Machine-learning estimates, not calculations

At the ML-HSE06 level, a Cr_i interstitial beside rhenium replacing a molybdenum atom in 2H-MoS2 shows a binding energy (positive if they attract) (Re_Mo(0) + Cr_i(+1) → Re_Mo–Cr_i(+1)) of 0.47 eV.
According to surrogate r2SCAN, migration of interstitial Cr in Al2O3 (R-3c) (corundum, charge 0) has a migration barrier of 3.03 eV.
According to ML-estimated HSE06, a complex of Y substituting for Zr and interstitial O in Hf0.5Zr0.5O2 in hafnia's polar orthorhombic form, with Hf and Zr in alternate (001) planes has a binding energy evaluated at mid-gap of 0.11 eV.
At the ML-estimated HSE06 level, one P atom in place of a host O atom and B substituting for Mg on neighbouring sites in rock-salt MgO shows a binding energy (positive if they attract) (B_Mg(+1) + P_O(+1) → B_Mg–P_O(+2)) of 1.77 eV.
At the ML-HSE06 level, the S_C-Sr_C pair in C (Fd-3m) (remark: shallow levels aren't counted) shows a ε(+1/0) above the valence band maximum of 1.72 eV.
According to ML-HSE06, interstitial Co with a single H interstitial as its nearest neighbour in silicon has a binding energy with pair and constituents neutral of 1.71 eV.
At the surrogate HSE06 level, a complex of interstitial Fe and interstitial O in germanium (remark: shallow levels aren't counted) shows a E(+1/0) − E_VBM of 0.49 eV.
At the ML-HSE06 level, the nearest-neighbour configuration of S substituting for N and the Ag_Al substitutional defect in wurtzite AlN (remark: shallow levels aren't counted) shows a thermodynamic charge transition level (+1/0) from the valence band of 0.72 eV.
According to estimated HSE06, a N_O substitution next to substitutional W on the Zr sublattice in m-ZrO2 (remark: shallow levels aren't counted) has a location of ε(-1/-2) above the valence band edge of 5.07 eV.
At the ML-predicted HSE06 level, In substituting for Sn next to interstitial Mn in alpha-SnO (P4/nmm) shows a binding energy evaluated at mid-gap of 0.82 eV.
At the ML-estimated HSE06 level, the nearest-neighbour configuration of the Nb-on-Ga substitution and an interstitial H atom in wurtzite GaN (remark: shallow levels aren't counted) shows a +1/0 transition level relative to the CBM (downward) of 0.63 eV.
At the ML-predicted r2SCAN level, diffusing Ge interstitials, q = 0 in ZnTe (zinc-blende) shows an activation energy for migration of 0.56 eV.
According to ML-r2SCAN, the +2 state of Mo in interstitial configuration in ZnSe (zinc-blende) has a hopping barrier for long-range diffusion of 0.96 eV.
At the ML-estimated r2SCAN level, migration of interstitial Mo in Sc2O3 (Ia-3) (bixbyite, charge +6) shows an energy barrier for diffusion (excluding formation) of 2.37 eV.
According to ML-HSE06, the K_Ti-Ni_i complex in rutile TiO2 (P42/mnm) (remark: shallow levels aren't counted) has a E(+3/+2) − E_VBM of 0.43 eV.
At the ML-HSE06 level, the 1NN complex of Ni on the In sublattice with the B-on-In substitution in zinc-blende InP (F-43m) (remark: shallow levels aren't counted) shows a transition level above valence band (0/-1) of 0.36 eV.
According to estimated HSE06, the C_O-Na_Zn complex in wurtzite ZnO (remark: shallow levels aren't counted) has a transition level above valence band (0/-1) of 1.89 eV.
At the ML-HSE06 level, a complex of Nb substituting for Ti and a Co_i interstitial in tetragonal SrTiO3 shows a binding energy (positive if they attract) (Nb_Ti(+1) + Co_i(+3) → Nb_Ti–Co_i(+4)) of -0.08 eV.
According to surrogate HSE06, Mg at a site normally held by Hf immediately neighbouring Nb at a site normally held by Si in hafnon (HfSiO4) (remark: shallow levels aren't counted) has a location of ε(-1/-2) above the valence band edge of 5.42 eV.
According to ML-HSE06, a nearest-neighbor pair of Cd substituting for B and C at a B site in BN (F-43m) (remark: shallow levels aren't counted) has a thermodynamic charge transition level (+1/0) from the valence band of 0.58 eV.
At the ML-HSE06 level, a single Si atom replacing W directly beside one Li atom in an interstitial position in 2H-WSe2 (P63/mmc) (remark: shallow levels aren't counted) shows a +1/0 ionization level above the VBM of 0 eV.
At the estimated HSE06 level, K on Sn's site next to Zn on Sn's site in rutile SnO2 shows a pair binding energy (K_Sn(+1) + Zn_Sn(0) → K_Sn–Zn_Sn(+1)) of 2.05 eV.
At the surrogate HSE06 level, the +4 state of Ti interstitial in Cu2O (Pn-3m) (cuprite) shows a kinetic barrier to long-range diffusion of 0.88 eV.
At the surrogate HSE06 level, a P atom occupying a Ce site next to a V_O vacancy in fluorite CeO2 shows a stabilization energy of the pair in P_Ce(+1) + v_O(+2) → P_Ce–v_O(+3) of 0.51 eV.